Machine-learning estimates, not calculations

P-3m1 La2O2S(01-11) on I4/mmm Sr2ZnN2(001) was studied in ML-estimated r2SCAN+rVV10, where its work of interfacial separation equals 0.86 J/m2.

Within ML-estimated r2SCAN+rVV10, MgB2(10-10) [P6/mmm]/W2C(010) [Pbcn] is found to have a work of interfacial separation of 4.84 J/m2.

Within ML-estimated r2SCAN+rVV10, ThN(111) [Fm-3m]/GaN(0001)A [P63mc] (remark: this method failed a lab check: work of separation) is found to have a work of interfacial separation of 4.27 J/m2.

I4/mcm Cr5B3(112) on Pc Ag2ZnSiS4(010) was studied in ML-estimated r2SCAN+rVV10 (remark: this method failed a lab check: work of separation), where its work of interfacial separation equals 2.29 J/m2.

I4/mmm Pa(101) on I41md NbAs(001) was studied in ML-estimated r2SCAN+rVV10, where its work of interfacial separation equals 4.63 J/m2.

Within ML-estimated r2SCAN+rVV10, an Ir(001)/aluminium diboride-type ScB2(10−11) stack (remark: this method has passed no lab check, and failed one on pairs that react) is found to have a work of separation (WoS) of 4.74 J/m2.

a CuZn(110)/Al-terminated aluminium diboride-type AlB2(0001) stack was studied in ML-estimated r2SCAN+rVV10 (remark: this method has passed no lab check, and failed one on pairs that react), where its work of separation (WoS) equals 2.58 J/m2.

Within ML-estimated r2SCAN+rVV10, Pd2Si(11-21) [P-62m]/PbO(100) [Pbcm] (remark: this method failed a lab check: work of separation) is found to have a work of interfacial separation of 0.67 J/m2.

Ti3InN(100) [Pm-3m]/NiAl(110) [Pm-3m] was studied in ML-estimated r2SCAN+rVV10, where its work of interfacial separation equals 3.14 J/m2.

Within ML-estimated r2SCAN+rVV10, Ta3Al2C(110) [P4132]/K2S(110) [Fm-3m] (remark: this method failed a lab check: work of separation) is found to have a work of interfacial separation of 1.11 J/m2.

WB(112) [I41/amd]/ZrGe2(010) [Cmcm] was studied in ML-estimated r2SCAN+rVV10, where its work of interfacial separation equals 3.3 J/m2.

Within ML-estimated r2SCAN+rVV10, HfRu(110) [Pm-3m]/Si3Ge(112) [P-4m2] [diamond structure (110)] (remark: this method failed a lab check: work of separation) is found to have a work of interfacial separation of 3.71 J/m2.

Within ML-estimated r2SCAN+rVV10, Pm-3m Cu3Au(100) on Fm-3m TiN(100) is found to have a work of interfacial separation of 1.98 J/m2.

LaZn(100) [Pm-3m]/Cu2MgSiS4(010) [Pmn21] was studied in ML-estimated r2SCAN+rVV10 (remark: this method failed a lab check: work of separation), where its work of interfacial separation equals 1.52 J/m2.

CoPt(100) [P4/mmm]/Rb2Se(110) [Fm-3m] was studied in ML-estimated r2SCAN+rVV10 (remark: this method failed a lab check: work of separation), where its work of interfacial separation equals 1.11 J/m2.

Within ML-estimated r2SCAN+rVV10, Fe3Al2Si4(010) [Cmcm]/InTe(110) [Fm-3m] is found to have a work of interfacial separation of 1.61 J/m2.